Source of all values: a machine-learned model estimating the named method's output, not calculations or measurements. Some random noise has been added.

Question: For a layer of Al(001) on a substrate of Al-ended AlB2(0001) (aluminium diboride structure) with Mg at an areal density of 3.2 nm^-2 sandwiched between them (remark: this method has passed no lab check, and failed one on pairs that react), what is the relaxed work of separation in ML-r2SCAN+rVV10? Answer: about 1.8 J/m2.
Note that the ML-r2SCAN+rVV10 relaxed work of adhesion for the Cd(0001)/YTaO4(-111) (M′-fergusonite structure) boundary decorated with an amount of C equivalent to 0.72 ML (remark: this method failed a lab check: a work of adhesion's change between two substrates) is 0.5 J/m2.
The ML-r2SCAN data give the relaxed work of adhesion for the NiAl(110)/Ni2Si(210) (Co2Si structure) interface after the addition of 10.5 atoms of Al per square nanometre (remark: not checked against measurements) as about 2.67 J/m².
Entry for a film of Cr(110) on anti-CdI2-type Ta2C(01-11) with S at a dose of 9.2e14 cm^-2 at the interface (remark: this method has passed no lab check, and failed one on pairs that react): ML-r2SCAN+rVV10 impurity-modified work of separation = 1.6 J/m2.
Within ML-r2SCAN, the impurity-modified work of separation for Ru(0001) on HfO2(001) (baddeleyite structure) with N impurities at 5.1e14 cm⁻² trapped beneath the film (remark: not checked against measurements) comes to 1.0 J/m².
As for an interface holding 2.6e14 O atoms per square centimetre between Au(001) and HfSiO4(100) (zircon structure) (remark: not checked against measurements), the work of separation (relaxed, with the impurity staying on whichever surface gives the lower energy) with ML-r2SCAN comes out at about 0.78 J/m2.
System: CuAu(101) on B-ended NbB2(0001) (aluminium diboride structure) with Zr at 10.0 atoms per nm² trapped beneath the film (remark: not checked against measurements); functional: ML-r2SCAN; interfacial work of separation (both surfaces relaxed, impurity retained by the one that binds it more strongly): 3.2 J/m².
ML-r2SCAN puts the relaxed separation energy per unit area for a layer of Au(111) on a substrate of Ti-ended TiB2(0001) (aluminium diboride structure) with 14.4 atoms of Zr per square nanometre sandwiched between them (remark: not checked against measurements) at about 4.32 J/m².
The table lists the ML-r2SCAN relaxed separation work (lower of the values for leaving the impurity on the film or on the substrate) for the interface between Sn(100) and TiSi2(001) (C49 structure) containing P at a coverage of 2/3 ML (remark: not checked against measurements) as 0.30 J/m².
The table lists the ML-r2SCAN+rVV10 relaxed separation work for Sr(001) deposited over a sheet density of 6.2e14 Ti atoms per cm² on TiC(001) (rock salt structure) (remark: this method has passed no lab check, and failed one on pairs that react) as 1.2 J/m².
